Estimates for ideal, clean interfaces

## film of TiAl(101) on LiI(111)
estimated r2SCAN+rVV10 results
remark: this method failed a lab check: work of separation
separation work: 0.61 J/m²

## film of Mo₂GaC(0001) on Ti(101̄1)
estimated r2SCAN+rVV10 results
separation work: 5.56 J/m²

## film of CdTe(111)A on PbI₂(0001)
estimated r2SCAN+rVV10 results
separation work: 0.23 J/m²

## film of Sr(101̄1) on V₃Sn(110)
estimated r2SCAN+rVV10 results
separation work: 2.08 J/m²

## film of Y₂BiO₂(101) on MgAu(100)
estimated r2SCAN+rVV10 results
separation work: 1.31 J/m²

## I-42d MgSiAs2(001) on I-4m2 KGa3(112)
estimated r2SCAN+rVV10 results
separation work: 1.39 J/m²

## film of Ru(101̄0) on BaCu₂Se₂(100)
estimated r2SCAN+rVV10 results
remark: this method failed a lab check: work of separation
separation work: 2.9 J/m²

## I41md TaP(103) on Pnma Cr3C2(001)
estimated r2SCAN+rVV10 results
separation work: 3.73 J/m²

## film of Pt₂Si(100) on Ru(0001)
estimated r2SCAN+rVV10 results
separation work: 4.06 J/m²

## film of YN(100) on ZnTe(110)
estimated r2SCAN+rVV10 results
separation work: 0.5 J/m²

## film of NiB(110) on Pt(100)
estimated r2SCAN+rVV10 results
separation work: 4.01 J/m²

## film of PtCoO₂(0001) on monoclinic MoO₂(100)
estimated r2SCAN+rVV10 results
separation work: 3.72 J/m²

## film of CoB(210) on BaSrTi₂O₆(110) [perovskite (100)]
estimated r2SCAN+rVV10 results
remark: this method failed a lab check: work of separation
separation work: 1.57 J/m²

## film of Cu(100) on GaP(100)
estimated r2SCAN+rVV10 results
remark: this method failed a lab check: work of separation
separation work: 2.4 J/m²

## film of NbAs(103) on PtGe₂(010)
estimated r2SCAN+rVV10 results
separation work: 1.67 J/m²

## film of CaZrO₃(100) on Sc₂Te₃(001)
estimated r2SCAN+rVV10 results
separation work: 1.43 J/m²